# ML estimates for known or invented materials

Task: estimate the ML-r²SCAN result for V_{La}^{0} in LaTl2In (P4/mmm, No. 123) (La-rich).
Answer: energy of formation 2.64 eV

Task: estimate the ML-r2SCAN+rVV10 with HSE06 band edges result for single-layer MoSSe (Se side down) in contact with Mg(0001) (remark: this method failed a lab check).
Answer: Ec − EF at the interface 0.59 eV

Task: estimate the ML-r²SCAN result for the (112) facet of Ni6ZnGe (P4/mmm, No. 123).
Answer: WF 4.83 eV

Task: estimate the ML-r2SCAN with HSE06 band edges result for Ca5Au2 on top of AlN(0001) (remark: this method failed a lab check).
Answer: Ec − EF at the interface 2.26 eV

Task: estimate the ML-r²SCAN result for Ni2SiCu2Mg5 (P3m1, No. 156).
Answer: bulk elastic modulus 86 GPa

Q: What does ML-r2SCAN+rVV10 with HSE06 band edges give for Pnnm InS(010) on Fm-3m PbSe(100)?
A: The valence-band edge of InS above that of PbSe is -1.26 eV.

Q: What does ML-HSE06 give for Sr15PbIn16O40 (P1)?
A: The optical permittivity ε_opt is 3.96.

Task: estimate the ML-r2SCAN+rVV10 result for Fm-3m NaCl(100) on Cmcm TlI(001) (remark: this method failed a lab check).
Answer: work of separation W_sep 0.23 J m-2

Q: What does ML-r²SCAN give for BiGa3(BO3)4 (R32, No. 155)?
A: The electron effective mass m* is 1.46 m0.

Q: What does ML-r²SCAN give for a-Al31.3Sc15.4O19.7N33.6 (remark: a learned potential made the glass)?
A: The static dielectric constant is 14.1.

Task: estimate the ML-r2SCAN with HSE06 band edges result for La5Si3 on top of 4H-SiC(000-1) (remark: this method failed a lab check).
Answer: Ec − EF at the interface 2.05 eV

Q: What does ML-r²SCAN give for the (010) facet of Ba2BiIr3O12 (C2/m, No. 12)?
A: The E_surf is 0.79 J m-2.

Task: estimate the ML-r²SCAN result for the (11-20) facet of Al4Co6Re (P3m1, No. 156).
Answer: r2SCAN-calculated hydrogen adsorption energy ΔE_H -0.84 eV

Q: What does ML-r2SCAN+rVV10 give for single-layer Bi2Se3 in contact with Rh(111)?
A: The unrelaxed work of separation W_sep is 1.67 J m-2.

Q: What does ML-r²SCAN give for Nb4MgCo5 (P4/mmm, No. 123)?
A: The formation enthalpy is -0.08 eV per atom.

Task: estimate the ML-r²SCAN result for Ge and Ti on each other's sites in Ti7Ge (Pmmn) (charge: 0).
Answer: energy cost of swapping two nearby atoms 0.86 eV